# Output of a DFT surrogate for real and hypothetical materials (not calculations)

formula, theory, remark, electron injection barrier [eV]
cubic SrTiO3 (110) contacted by hexagonal Ti2AlC (0001), ML-r2SCAN+rVV10 with HSE06 band edges, this method failed a lab check, 0.04
P-3m1 Ta2C(01-11) on Fm-3m LiCl(100), ML-r2SCAN+rVV10 with HSE06 band edges, this method failed a lab check, 3.57
cubic CaO (100) contacted by fcc Au (110), ML-r2SCAN+rVV10 with HSE06 band edges, this method failed a lab check, 3.05
Pnma Ni2Si(001) on Fm-3m HfO2(110), ML-r2SCAN+rVV10 with HSE06 band edges, this method failed a lab check, 1.64
B1 KI (100) contacted by cubic ScS (100), ML-r2SCAN+rVV10 with HSE06 band edges, this method failed a lab check, 0.85
trigonal Nd2O2S (0001) contacted by hexagonal La (0001), ML-r2SCAN+rVV10 with HSE06 band edges, this method failed a lab check; 4f levels left out, 0.51
wurtzite-stannite Cu2ZnSiS4 (010) contacted by cubic CoSi2 (110), ML-r2SCAN+rVV10 with HSE06 band edges, this method failed a lab check, 1.47
rhombohedral Bi2GeTe4 (0001) contacted by bcc V (100), ML-r2SCAN+rVV10 with HSE06 band edges, this method failed a lab check, -0.24
trigonal Si3N4 (10-10) contacted by MoSi2-type TaNi2 (001), ML-r2SCAN+rVV10 with HSE06 band edges, this method failed a lab check, 4.02
cubic GaSb (110) contacted by hexagonal AuSn (10-10), ML-r2SCAN+rVV10 with HSE06 band edges, this method failed a lab check, 0.62
monoclinic Zn2V2O7 (110) contacted by hexagonal Ti2GaC (10-10), ML-r2SCAN+rVV10 with HSE06 band edges, this method failed a lab check, 0.28
"rhombohedral CaCN2 (11-20) contacted by hexagonal AlB2 (0001), lattice match 2", ML-r2SCAN+rVV10 with HSE06 band edges, this method failed a lab check, 2.57
ZrO2 (112) [I41/amd] contacted by L12 ThRh3 (100), ML-r2SCAN+rVV10 with HSE06 band edges, this method failed a lab check, 1.50
cubic GeTe (110) contacted by MoSi2-type TaNi2 (110), ML-r2SCAN+rVV10 with HSE06 band edges, this method failed a lab check, 0.30
cubic MgSe (100) contacted by monoclinic NbSe3 (001), ML-r2SCAN+rVV10 with HSE06 band edges, this method failed a lab check, 1.94
cubic CaS (100) contacted by cubic ScSb (100), ML-r2SCAN+rVV10 with HSE06 band edges, this method failed a lab check, 1.23
Fm-3m LaMg3(100) on R-3m Sr2NI(10-14), ML-r2SCAN+rVV10 with HSE06 band edges, this method failed a lab check, 0.55
Fm-3m Au(110) on Pnma SrCO3(101), ML-r2SCAN+rVV10 with HSE06 band edges, this method failed a lab check, 3.54
wurtz-stannite Cu2HgSiSe4 (010) contacted by hexagonal Co (0001), ML-r2SCAN+rVV10 with HSE06 band edges, this method failed a lab check, 0.11
chalcopyrite AgAlTe2 (101) contacted by trigonal Ti2O (01-11), ML-r2SCAN+rVV10 with HSE06 band edges, this method failed a lab check, 0.90
rhombohedral CsGeI3 (11-20) contacted by hexagonal Ti2AlC (0001), ML-r2SCAN+rVV10 with HSE06 band edges, this method failed a lab check, 0.90
orthorhombic ZrGeTe4 (010) contacted by fcc Au (111), ML-r2SCAN+rVV10 with HSE06 band edges, this method failed a lab check, 0.42
tetragonal AgTaF6 (001) contacted by hexagonal WC (10-10), ML-r2SCAN+rVV10 with HSE06 band edges, this method failed a lab check, 3.31
tetragonal Ba2ZnN2 (001) contacted by trigonal Co2AlSi2 (11-20), ML-r2SCAN+rVV10 with HSE06 band edges, this method failed a lab check, 0.96